Machine-learning estimates, not calculations

| Crystal | Space group | Case | Theory | Remark | Result |
|---|---|---|---|---|---|
| polar orthorhombic HfO2 | Pca21 | Ba on Hf's site next to F on O's site | ML-predicted HSE06 | - | E_B (neutral) 4.82 eV |
| beta-Ga2O3 | C2/m | substitutional In on the Ga site immediately neighbouring one Fe atom in an interstitial position | surrogate HSE06 | - | binding energy of the neutral pair 0.07 eV |
| Al2O3 | - | Ta_Al–V_Al complex carrying total charge -1, θ-phase | surrogate r2SCAN | - | rate-limiting migration barrier 3.06 eV |
| LaAlO3 | R-3c | interstitial W diffusion, rhombohedral, charge +6 | ML-r2SCAN | - | rate-limiting migration barrier 3.69 eV |
| zinc-blende InP | F-43m | Cd_In-Na_i complex | surrogate HSE06 | - | binding energy of the complex formed via Cd_In(-1) + Na_i(+1) → Cd_In–Na_i(0) 0.43 eV |
| diamond | - | Be atom occupying a C site next to a F interstitial | ML-HSE06 | shallow levels aren't counted | 0/-1 thermodynamic level (from VBM) 0.93 eV |
| diamond cubic Si | Fd-3m | Sb_Si substitutional defect as a nearest neighbour of Co at an interstitial site | surrogate HSE06 | - | complex binding energy for total charge 0 0.06 eV |
| 4H-SiC | - | Sc on C's site next to Ti on C's site | ML-estimated HSE06 | shallow levels aren't counted | thermodynamic +3/+2 level above the valence band 0.21 eV |
| CaF2 | Fm-3m | single As atom replacing F and the C-on-F substitution on neighbouring sites | surrogate HSE06 | - | fixed-charge binding energy (q = -4) -0.86 eV |
| hexagonal La2O3 | P-3m1 | interstitial O beside As at an O site | estimated HSE06 | - | complex binding energy with E_F at mid-gap 1.64 eV |
| 2H-MoS2 | - | substitutional Ga on the Mo site paired with the Ta-on-Mo substitution at nearest-neighbour distance | ML-HSE06 | shallow levels aren't counted | -1/-2 level relative to the VBM 0.67 eV |
| α-quartz SiO2 | P3221 | Be on Si's site next to interstitial K | ML-predicted HSE06 | shallow levels aren't counted | energy of the 0/-1 transition above the valence band top 2.08 eV |
| anatase TiO2 | - | Nb-on-Ti substitution paired with substitutional Be on the Ti site at nearest-neighbour distance | ML-estimated HSE06 | - | binding energy for all-neutral constituents 2.65 eV |
| crystalline InGaZnO4, with Ga and Zn ordered in rows | - | Li on the Ga sublattice adjacent to a single Be atom replacing Zn | ML-predicted HSE06 | - | charge-conserving binding energy for Be_Zn(0) + Li_Ga(-1) → Be_Zn–Li_Ga(-1) 0.3 eV |
| diamond-cubic Ge | Fd-3m | gold substituting for germanium next to gallium substituting for germanium | ML-HSE06 | - | binding energy (positive if they attract) (Au_Ge(0) + Ga_Ge(-1) + 2 h⁺ → Au_Ge–Ga_Ge(+1)) 0.51 eV |
| fluorite CeO2 | - | Ca-on-Ce substitution and substitutional Cd on the Ce site on neighbouring sites | ML-estimated HSE06 | - | neutral-state association energy 1.02 eV |
| w-AlN | - | extra C atom between lattice sites adjacent to As at a site normally held by N | ML-estimated HSE06 | shallow levels aren't counted | +1/0 level, VBM-referenced 2.56 eV |
| C-type scandia | - | Nb-on-Sc substitution adjacent to vanadium at an interstitial site | ML-estimated HSE06 hybrid DFT | shallow levels aren't counted | E(1-/2-) - E_VBM 5.5 eV |
| rutile SnO2 | - | Ti substituting for Sn and an interstitial H atom side by side | ML-estimated HSE06 | - | E_B (neutral) 0.23 eV |
| h-BN | P63/mmc | Be on B's site next to interstitial Ni | estimated HSE06 | shallow levels aren't counted | thermodynamic charge transition level (+1/0) from the valence band 1.6 eV |
| GaN | P63mc | interstitial As atoms, q = +5, wurtzite | estimated r2SCAN | - | energy barrier for diffusion (excluding formation) 2.03 eV |
| zinc-blende CdTe | F-43m | Sb_Cd-V_Cd complex | ML-estimated HSE06 | - | complex binding energy with E_F at the conduction band's bottom 0.62 eV |
| bixbyite In2O3 | - | one N atom in an interstitial position with a single H interstitial as its nearest neighbour | surrogate HSE06 | - | binding energy (positive if they attract) (H_i(+1) + N_i(-1) → H_i–N_i(0)) 1.51 eV |
| zircon-type ZrSiO4 | I41/amd, no. 141 | vanadium diffusing interstitially, +5 charge state | surrogate r2SCAN | - | migration barrier 0.97 eV |
| zinc-blende BAs | - | Ga_B-Cl_i complex | surrogate HSE06 | - | fixed-charge binding energy for Ga_B(0) + Cl_i(+1) → Ga_B–Cl_i(+1) 0.26 eV |
| wurtzite ZnO | - | C_O substitutional defect next to one Zn atom in an interstitial position | ML-HSE06 | - | binding energy in the neutral charge state 2.67 eV |
| C-type Y2O3 | - | complex formed by the Fe interstitial and the vanadium interstitial | estimated HSE | - | binding energy Eb (> 0 is attractive) for Fe_i⁰ + vanadium_i⁻¹ ⇌ (Fe_i-vanadium_i)⁻¹ 0.62 eV |
| monoclinic ZrO2 | P21/c | nearest-neighbour pair of Y on the Zr sublattice and W substituting for Zr | ML-estimated HSE06 | - | binding energy (positive if they attract) (W_Zr(+1) + Y_Zr(-1) → W_Zr–Y_Zr(0)) 0.34 eV |
| zinc-blende GaAs | - | first-neighbour pair formed by S on the As sublattice and an extra C atom between lattice sites | ML-estimated HSE06 | - | association energy for S_As(+1) + C_i(0) → S_As–C_i(+1) 0.43 eV |
| hafnon, HfSiO4 | - | one Si atom in place of a host Hf atom and a single Se atom replacing O side by side | ML-estimated HSE06 | - | binding energy evaluated at mid-gap 1.64 eV |